Rough figures, taken from calculations and perturbed at random

Task: estimate the approximate HSE06 result for the Ca-Y pair (Ca_Al–Y_Al) in wurtzite aluminum nitride in P63mc.
Answer: transition level above valence band (+1/0) 0.24 eV

Q: What does approximate HSE06 give for the Nb-Y pair (Nb_Hf–Y_Hf) in monoclinic hafnium oxide in P21/c?
A: The transition level above valence band (0/-1) is 4.48 eV.

Task: estimate the approximate HSE06 result for the B-Ge pair (B_Si–Ge_Si) in quartz (silica) in P3221.
Answer: transition level above valence band (+1/0) 0.24 eV

Task: estimate the approximate HSE06 result for the Cl-Si pair (Cl_O–Si_Al) in α-alumina.
Answer: transition level above valence band (+2/0) 6.05 eV

Task: estimate the approximate HSE06 result for the Cd-Li pair (Cd_Ga–Li_i) in wurtzite gallium nitride.
Answer: transition level above valence band (+1/0) -0.12 eV